Learned estimates of DFT results (not simulated directly).

ML-r²SCAN with HSE06 band edges run on Sr2In2O5 [No. 46], In_i, under the most favorable growth conditions for the defect (remark: further charges may be stable) finished: ΔEf(q = 0) with the Fermi energy at the VBM = 3.34 eV
ML-r²SCAN with HSE06 band edges run on gallium orthovanadate (GaVO4) [No. 63], Al_Ga, under the most favorable growth conditions for the defect (remark: further charges may be stable) finished: ΔEf(q = 0) with the Fermi energy at the VBM = 0.39 eV
ML-r²SCAN+rVV10 with HSE06 band edges run on Cs3SnTe3 [No. 15], F_Te, under the most favorable growth conditions for the defect (remark: further charges may be stable) finished: ΔEf(q = 0) with the Fermi energy at the VBM = 1.22 eV
ML-r²SCAN with HSE06 band edges run on Al2SiO5 [No. 141], Mg_Al, under the most favorable growth conditions for the defect (remark: further charges may be stable) finished: ΔEf(q = 0) with the Fermi energy at the VBM = 1.60 eV
ML-r²SCAN+rVV10 with HSE06 band edges run on Zn2SnSe4 [No. 82], Se_Zn, under the most favorable growth conditions for the defect (remark: further charges may be stable) finished: ΔEf(q = 0) with the Fermi energy at the VBM = 1.54 eV
ML-r²SCAN with HSE06 band edges run on distrontium titanate (Sr2TiO4) [No. 139], Ho_Ti, under the most favorable growth conditions for the defect (remark: further charges may be stable) finished: ΔEf(q = 0) with the Fermi energy at the VBM = 2.07 eV
ML-r²SCAN with HSE06 band edges run on Sr3Al3Si2SbO14 [P321], As on Si's site, in the growth that favours it most (remark: further charges may be stable) finished: ΔEf(q = 0) with the Fermi energy at the VBM = 1.68 eV
ML-r²SCAN+rVV10 with HSE06 band edges run on BiScS3 [No. 12], O_S, under the most favorable growth conditions for the defect (remark: further charges may be stable) finished: ΔEf(q = 0) with the Fermi energy at the VBM = 0.74 eV
ML-r²SCAN+rVV10 with HSE06 band edges run on V2O3(TeO3)2 [No. 7], Mo_V, under the most favorable growth conditions for the defect (remark: further charges may be stable) finished: ΔEf(q = 0) with the Fermi energy at the VBM = 0.19 eV
ML-r²SCAN+rVV10 with HSE06 band edges run on CeHSe [No. 194], O_Se, under the most favorable growth conditions for the defect (remark: further charges may be stable) finished: ΔEf(q = 0) with the Fermi energy at the VBM = 1.83 eV
ML-r²SCAN with HSE06 band edges run on C9H7BN10 [No. 2], N_i, under the most favorable growth conditions for the defect (remark: further charges may be stable) finished: ΔEf(q = 0) with the Fermi energy at the VBM = 3.02 eV
ML-r²SCAN with HSE06 band edges run on Ga4As3P [P-43m], Fe on Ga's site, in the growth that favours it most (remark: further charges may be stable) finished: ΔEf(q = 0) with the Fermi energy at the VBM = 1.29 eV
ML-r²SCAN+rVV10 with HSE06 band edges run on SrCaTe2 [No. 122], Te_Sr, under the most favorable growth conditions for the defect (remark: further charges may be stable) finished: ΔEf(q = 0) with the Fermi energy at the VBM = 1.42 eV
ML-r²SCAN+rVV10 with HSE06 band edges run on Ga2GeTe [Pmn21], O on Te's site, in the growth that favours it most (remark: further charges may be stable) finished: ΔEf(q = 0) with the Fermi energy at the VBM = 1.85 eV
ML-r²SCAN+rVV10 with HSE06 band edges run on Mo2Se3S [No. 156], V_Mo, under the most favorable growth conditions for the defect (remark: further charges may be stable) finished: ΔEf(q = 0) with the Fermi energy at the VBM = 3.71 eV
ML-r²SCAN+rVV10 with HSE06 band edges run on Y2TiSnO6 [P21/m], Nb on Ti's site, in the growth that favours it most (remark: further charges may be stable) finished: ΔEf(q = 0) with the Fermi energy at the VBM = 1.41 eV
ML-r²SCAN with HSE06 band edges run on Zn4O(AsO4)2 [No. 14], Zn_As, under the most favorable growth conditions for the defect (remark: further charges may be stable) finished: ΔEf(q = 0) with the Fermi energy at the VBM = 5.52 eV
ML-r²SCAN with HSE06 band edges run on V2Cu3Ag3Se8 [No. 10], Zn_Cu, under the most favorable growth conditions for the defect (remark: further charges may be stable) finished: ΔEf(q = 0) with the Fermi energy at the VBM = 0.93 eV
ML-r²SCAN with HSE06 band edges run on dicalcium germanide (Ca2Ge) [No. 62], Al_Ge, under the most favorable growth conditions for the defect (remark: further charges may be stable) finished: ΔEf(q = 0) with the Fermi energy at the VBM = 0.46 eV
ML-r²SCAN with HSE06 band edges run on BaZn(CO3)F2 [No. 176], Cu_Zn, under the most favorable growth conditions for the defect (remark: further charges may be stable) finished: ΔEf(q = 0) with the Fermi energy at the VBM = 0.27 eV
ML-r²SCAN+rVV10 with HSE06 band edges run on zinc telluride (ZnTe) [No. 186], F_Te, under the most favorable growth conditions for the defect (remark: further charges may be stable) finished: ΔEf(q = 0) with the Fermi energy at the VBM = 2.63 eV
ML-r²SCAN with HSE06 band edges run on Sr2BiV3O11 [No. 2], H_i, under the most favorable growth conditions for the defect (remark: further charges may be stable) finished: ΔEf(q = 0) with the Fermi energy at the VBM = 1.00 eV
ML-r²SCAN with HSE06 band edges run on Sr4Ta2O9 [No. 176], W_Ta, under the most favorable growth conditions for the defect (remark: further charges may be stable) finished: ΔEf(q = 0) with the Fermi energy at the VBM = 1.11 eV
ML-r²SCAN+rVV10 with HSE06 band edges run on Cd4Te3Se [No. 215], F_Se, under the most favorable growth conditions for the defect (remark: further charges may be stable) finished: ΔEf(q = 0) with the Fermi energy at the VBM = 1.74 eV
ML-r²SCAN+rVV10 with HSE06 band edges run on cadmium tin diphosphide (CdSnP2) [No. 122], Y_Cd, under the most favorable growth conditions for the defect (remark: further charges may be stable) finished: ΔEf(q = 0) with the Fermi energy at the VBM = 2.01 eV
ML-r²SCAN with HSE06 band edges run on BeZnSiTe2S2 [No. 161], S_Si, under the most favorable growth conditions for the defect (remark: further charges may be stable) finished: ΔEf(q = 0) with the Fermi energy at the VBM = 3.09 eV
ML-r²SCAN with HSE06 band edges run on gamma-copper divanadate, Y_Cu, under the most favorable growth conditions for the defect (remark: further charges may be stable) finished: ΔEf(q = 0) with the Fermi energy at the VBM = 2.15 eV
ML-r²SCAN with HSE06 band edges run on NdAgSe2 [No. 19], Ag_i, under the most favorable growth conditions for the defect (remark: further charges may be stable) finished: ΔEf(q = 0) with the Fermi energy at the VBM = 1.58 eV
ML-r²SCAN+rVV10 with HSE06 band edges run on hafnium trisulphide (HfS3) [No. 63], Cl_S, under the most favorable growth conditions for the defect (remark: further charges may be stable) finished: ΔEf(q = 0) with the Fermi energy at the VBM = 1.54 eV
ML-r²SCAN with HSE06 band edges run on Ca2Si3O8 [No. 14], O_i, under the most favorable growth conditions for the defect (remark: further charges may be stable) finished: ΔEf(q = 0) with the Fermi energy at the VBM = 2.50 eV
ML-r²SCAN with HSE06 band edges run on CdBeSn2As4 [No. 82], Pr_Cd, under the most favorable growth conditions for the defect (remark: further charges may be stable) finished: ΔEf(q = 0) with the Fermi energy at the VBM = 2.63 eV
ML-r²SCAN with HSE06 band edges run on cordierite (Mg2Al4Si5O18), P_Si, under the most favorable growth conditions for the defect (remark: further charges may be stable) finished: ΔEf(q = 0) with the Fermi energy at the VBM = 2.56 eV